Task: estimate the ML-r2SCAN meta-GGA result for cubic Ba2PaIrO6 [Fm-3m] (at 300 kelvin).
Answer: isotopically pure lattice thermal conductivity 6.4 W/(m K)

Q: What does ML-r²SCAN+rVV10 give for tetragonal ordered SnSe0.2S0.8 [I4/mmm] (remark: without LO-TO splitting)?
A: The highest zone-center phonon is 199 cm-1.